Estimates for ideal, clean interfaces

α-Ta (110) covered by hexagonal MnAs (10-11) / surrogate r2SCAN+rVV10 / W_sep 3.56 J/m2
monoclinic TaAs2 (20-1) covered by hexagonal Ta4AlC3 (0001) / surrogate r2SCAN+rVV10 / W_sep 3.61 J/m2
fcc Rh (110) covered by tetragonal MoO2 (100) / surrogate r2SCAN+rVV10 / W_sep 2.16 J/m2
hexagonal Zr (0001) covered by tetragonal Ta3B2 (111) / surrogate r2SCAN+rVV10 / W_sep 4.51 J/m2